Estimates, from a fitted model

Columns: ML-estimated band-gap energy [eV]; ML-estimated enthalpy of formation [eV per atom]
Sr3SbBi0.69O0.06N0.23 is 0.78 -1.15
Rb0.3Cs5.7ZnO4 is 2.43 -1.39
Be0.22Zn0.78O is 3.95 -2.08
Cs0.1Rb0.9In5O6 is 2.26 -1.71
BeAg2SnSe4 is 1.63 -0.42
La3BaInS7 is 2.55 -2.13
Sn2WSe5 is 1.00 -0.41
Rb3Ga3Ge7Te20 is 0.93 -0.39
Tl0.12Bi1.88Se3 is 0.50 -0.31
K10Hg4Ge4S17 is 2.80 -0.94
Rb2ZnSn2S6 is 2.74 -0.94
K2Ga2SnS6 is 2.63 -1.05
Zn2.7Be0.3P2 is 1.42 -0.37
Cd2As1.8PN1.2 is 1.15 -0.07
LiCaGaH6 is 3.27 -0.24
Al4Ta0.36P5.64O21 is 5.94 -2.90
Gd0.79Y0.21AlO3 is 7.00 -3.73
RbAlS2 is 4.57 -1.57
Co0.3Mn2.7V2O8 is 1.94 -2.26
BiSI0.8Cl0.2 is 1.57 -0.45
SmYW2S9 is 1.70 -1.22
GdB4Bi3O12 (R32) is 3.57 -2.30
O7ClNF4 (Pna21) is 4.39 -0.35
KZrAgS3 is 1.88 -1.37